monolayer Bi2Te3 on Ru(0001); ML-r2SCAN+rVV10 with HSE06 band edges (remark: this method failed a lab check); n-type Schottky barrier: -0.7 eV
Rh₃O (No. 194); ML-r²SCAN; formation energy: -0.1 eV per atom
distrontium silicide (No. 62), P-on-Si substitution, in the growth limit that most favours this defect; ML-r2SCAN with HSE06 band edges (remark: further charges may be stable); formation energy with the Fermi level at midgap: -0.1 eV
Ga2SiS (I-42d), (110) surface; ML-r²SCAN; IP: 5.4 eV
manganese selenate (No. 13); ML-r2SCAN+U and HSE06; electronic part of the relative permittivity (ε_el): 4.2
LaY₀.₂₅Lu₀.₇₅O₃–LaScO₃ heterointerface, (001) orientation, at the in-plane lattice constant of SrTiO₃; an ML model of a dielectric-dependent hybrid+SOC (remark: this method failed a lab check); E_v(LaLu₀.₇₅Y₀.₂₅O₃) - E_v(LaScO₃): 0.4 eV
Cu₂MnSiSe₂S₂ (No. 2); ML-r2SCANh; low-frequency dielectric constant: 9
GeTeF₆ (No. 148); ML-r2SCAN+U; α_V/3 at 300 K: 30 ppm/K
Ta₂VBiO₁₀ (No. 8); ML-HSE06; electronic part of the relative permittivity (ε_el): 4.6
Ti2Mo2NbC5 (R3m); ML-r²SCAN; bulk modulus B: 312 GPa
non-crystalline P₃₅Ga₃₃As₃₂; ML-r²SCAN (remark: a learned potential made the glass); static dielectric constant: 15
non-crystalline Sb₄₉Se₄₃S₈; ML-r2SCAN+rVV10 (remark: a learned potential made the glass); mass per unit volume: 5.2 g/cm3